Estimates for ideal, clean interfaces

ScRh3(100)/ZrPtGe(100) interface by ML-predicted r²SCAN+rVV10 -> interfacial work of separation 5 J m⁻²
perovskite CaSnO3(010)/Sr3Ti2O7(001) interface by ML-predicted r²SCAN+rVV10 -> interfacial work of separation 2.7 J m⁻²
Li2Te(111)/La2TiO5(001) interface by ML-predicted r²SCAN+rVV10 -> interfacial work of separation 1 J m⁻²
NiCl2(0001)/Xe(100) interface by ML-predicted r²SCAN+rVV10 -> interfacial work of separation 0.2 J m⁻²
Ag(111) on CaTiO3(100) (orthorhombic perovskite structure) by ML-predicted r²SCAN+rVV10 (remark: this method failed a lab check: a work of adhesion's change between two substrates) -> interfacial work of separation 0.7 J m⁻²
ScAl3(110)/Sn(101) interface by ML-predicted r²SCAN+rVV10 -> interfacial work of separation 1.9 J m⁻²
CoAl(110) bonded to berlinite-structured AlPO4(10−12) by ML-predicted r²SCAN+rVV10 (remark: this method failed a lab check: a work of adhesion's change between two substrates) -> interfacial work of separation 0.8 J m⁻²
PrMg2(111)/VB2(10-11) interface by ML-predicted r²SCAN+rVV10 -> interfacial work of separation 2.8 J m⁻²
AgInTe2(110)/RbLaS2(10-14) interface by ML-predicted r²SCAN+rVV10 -> interfacial work of separation 0.5 J m⁻²
GdSb(100)/YCu5(0001) interface by ML-predicted r²SCAN+rVV10 -> interfacial work of separation 1.9 J m⁻²
HfRu(110)/Ti6Ge5(110) interface by ML-predicted r²SCAN+rVV10 -> interfacial work of separation 3.6 J m⁻²
CuAu(101)/NaCl(100) interface by ML-predicted r²SCAN+rVV10 (remark: this method failed a lab check: work of separation) -> interfacial work of separation 0.4 J m⁻²